Surrogate-model predictions

## Zr₅Te₄(100) [I4/m]/Ru(101̄1) [P6₃/mmc] interface
ML-predicted r2SCAN+rVV10 results
work of separation per unit area: 2.67 J/m^2

## Rh(110) [Fm3̄m]/LiPd(101̄0) [P6̄m2] interface
ML-predicted r2SCAN+rVV10 results
work of separation per unit area: 3.41 J/m^2

## Ni₃S₂(011̄2) [R32]/Fe(110) [Im3̄m] interface
ML-predicted r2SCAN+rVV10 results
work of separation per unit area: 3.28 J/m^2

## Al(001)/Sr-terminated SrHfO₃(101) (orthorhombic perovskite type) interface
ML-predicted r2SCAN+rVV10 results
remark: this method failed a lab check: a work of adhesion's change between two substrates
interface separation energy: 1.08 J/m^2

## Fm-3m Ir(110) on Im-3m K(100)
ML-predicted r2SCAN+rVV10 results
work of separation per unit area: 1.72 J/m^2

## CsBr(110) [Pm3̄m]/ZnSnSb₂(100) [I4̄2d] interface
ML-predicted r2SCAN+rVV10 results
work of separation per unit area: 0.19 J/m^2

## Sn(110) [I4₁/amd]/RbLuSe₂(101̄4) [R3̄m] interface
ML-predicted r2SCAN+rVV10 results
remark: this method failed a lab check: work of separation
work of separation per unit area: 0.45 J/m^2

## Ru₄Si₃(001) [Pnma]/CoS₂(100) [Pa3̄] interface
ML-predicted r2SCAN+rVV10 results
work of separation per unit area: 2.3 J/m^2